# Machine-learning estimates for real and hypothetical materials (not first-principles results)

We ran ML-r²SCAN+rVV10 shifted to the HSE06 gap on sodium rubidium gallium arsenide (Na$_2$RbGaAs$_2$) [Ibam] and found that its n (E ∥ c, λ = 589 nm) is 3.5.
When Cu$_5$Co intermetallic [P-62m] is calculated with ML-DFT (r2SCAN), the R at λ = 650 nm is 70 %.
When C$_5$H$_5$HgBrN$_3$O$_2$ [P2$_1$/c] is calculated with ML-r²SCAN+rVV10 shifted to the HSE06 gap, the ideal solar conversion efficiency of a 0.5 micron thick PV cell without phonon-assisted absorption is 1 %.
When SrMn2AsP3O14 [P-1] is calculated with ML-r²SCAN+U, the highest longitudinal-optic mode frequency at the Brillouin zone centre is 1184 1/cm.
When nickel gallium germanide (Ni$_5$Ga$_2$Ge) [I4/mmm] is calculated with ML-DFT (r2SCAN), the negative of the ratio of the real to the imaginary part of the permittivity at 633 nm is 0.5.
When barium platinum fluoride (Ba$_2$PtF$_6$) [Cmce] is calculated with ML-GW (G0W0 from r²SCAN), the estimated smallest direct gap including spin–orbit coupling (SOC) is 6.3 eV.
When K$_2$TlCdBr$_3$Cl$_3$ [P-1] is calculated with ML-r²SCAN+rVV10, the crystal binding energy relative to isolated atoms is 2.9 eV atom⁻¹.
We ran ML-DFT (r2SCAN) on V$_4$Mn$_4$Mo$_3$ intermetallic [P4/mnc] and found that its T$_{vis}$ of a 10 nm film is 16 %.
When Mn$_4$Co$_3$Pt intermetallic [P4/mmm] is calculated with ML-DFT (r2SCAN), the lowest plasmon energy is 14 eV.
When a Si substitutional on Al in ordered AgAlTe$_{1.5}$S$_{0.5}$ [C2] (in the growth limit that most favours this defect) is calculated with ML-r²SCAN+rVV10 with HSE06 band edges (remark: further charges may be stable), the E$_{form}$ at the VBM (q = -1) is 3.0 eV.
When ordered SrTe$_{0.5}$Se$_{2.5}$ [Cmm2] is calculated with ML-DFT (r2SCAN), the Δn is 0.99.
We ran ML-r²SCAN+U on Zn3CdW4O16 [P21/c] and found that its longitudinal sound velocity v$_L$ is 5.1 km/s.
We ran ML-DFT (r2SCAN) on BaGaBN [P4/nmm] and found that its speed of sound (transverse waves) is 2.5 km/s.
We ran ML-DFT (r2SCAN) on CeFeAl$_3$ intermetallic [I4mm] and found that its largest local spin moment inside an integration sphere is 2.1 Bohr magnetons.
When Sr3CeS7 [Imm2] is calculated with ML-r²SCAN with spin–orbit coupling, the linear spin-splitting coefficient for holes is 0.077 eV Å.
We ran ML-DFT (r2SCAN) on ScRhPdCu intermetallic [Pmmm] and found that its ρλ product along the least favorable axis is 15 ×10⁻¹⁶ Ω m².
When a neutral vacant P site in calcium rhodium phosphide (CaRh$_2$P$_2$) [I4/mmm] (P-rich growth conditions) is calculated with ML-DFT (r2SCAN), the formation energy before relaxation is 2.3 eV.
We ran ML-DFT (r2SCAN) on YAgGaAl intermetallic [Ama2] and found that its total solar absorptance of an opaque surface is 42 %.
When hafnium titanium carbide (Hf$_3$TiC$_5$) [Cm] is calculated with ML-DFT (r2SCAN), the net magnetic moment μ is 0.00 Bohr magnetons per atom.
We ran ML-r²SCAN+rVV10 on Os(0001) on fluorite-structured CoSi$_2$(110) (remark: this method failed a lab check) and found that its contact angle (CA) is 74 degrees.
When BaY$_3$Zr$_2$Si$_4$Sn$_6$Ru$_2$ [P-6m2] is calculated with ML-DFT (r2SCAN), the cell volume per atom is 23 A^3/atom.
When V on In's site in InAl3As4 [P-43m] is calculated with ML-r²SCAN, against HSE06's band edges, the deepest defect level measured from the nearest band edge is 0.5 eV.
We ran ML-DFT (r2SCAN) on Sr2Ir3Bi [Cmmm] and found that its E-modulus is 92 GPa.
We ran ML-r²SCAN with spin–orbit coupling on cesium potassium gallium arsenide (Cs$_2$KGaAs$_2$) [Ibam] and found that its spin splitting Δ$_{CB}$ is 0 meV.